Neural-network predictions for materials that may not exist (not first-principles results):

amorphous Cu70P24Al6
functional: ML-r²SCAN
remark: a learned potential made the glass
ρ: 6.83 g/cm3

amorphous N81Ni10B9
functional: ML-r²SCAN
remark: a learned potential made the glass
ρ: 3.41 g/cm3

amorphous Ge14Sn13Se73
functional: ML-r2SCAN+rVV10
remark: a learned potential made the glass
ρ: 4.49 g/cm3

amorphous Ga2O3-doped WO3 (2.6 mol% Ga2O3)
functional: ML-r2SCAN+rVV10
remark: a learned potential made the glass
ρ: 5.29 g/cm3

amorphous Ni77W23
functional: ML-r²SCAN
remark: a learned potential made the glass
ρ: 12.41 g/cm3

amorphous Fe55Ni28Ga12W5 oxide
functional: ML-r2SCAN+rVV10
remark: a learned potential made the glass
ρ: 5.55 g/cm3

amorphous La24Sn29Se38S9
functional: ML-r2SCAN+rVV10
remark: a learned potential made the glass
ρ: 5.66 g/cm3

amorphous Ta14S68Nb18
functional: ML-r2SCAN+rVV10
remark: a learned potential made the glass
ρ: 4.94 g/cm3

amorphous Se57Te20Ge12Ag11
functional: ML-r2SCAN+rVV10
remark: a learned potential made the glass
ρ: 5.24 g/cm3

amorphous Co69In31 oxide
functional: ML-r2SCAN+rVV10
remark: a learned potential made the glass
ρ: 6.19 g/cm3

amorphous Pb62Cr38 oxynitride with 16% N
functional: ML-r2SCAN+rVV10
remark: a learned potential made the glass
ρ: 6.80 g/cm3

amorphous Nb2O5-TeO2 (39.9 mol% Nb2O5, balance TeO2)
functional: ML-r2SCAN+rVV10
remark: a learned potential made the glass
ρ: 4.85 g/cm3

amorphous ZnO-doped WO3 (6 mol% ZnO)
functional: ML-r2SCAN+rVV10
remark: a learned potential made the glass
ρ: 5.39 g/cm3

amorphous Y0.56Zr0.44OxNy (N/(N+O) = 0.35)
functional: ML-r2SCAN+rVV10
remark: a learned potential made the glass
ρ: 5.25 g/cm3

amorphous Fe74Hf24Mo2
functional: ML-r²SCAN
remark: a learned potential made the glass
ρ: 10.16 g/cm3

amorphous SiO2-MgO-CaO (17 mol% MgO and 16 mol% CaO, balance SiO2)
functional: ML-r2SCAN+rVV10
remark: a learned potential made the glass
ρ: 2.58 g/cm3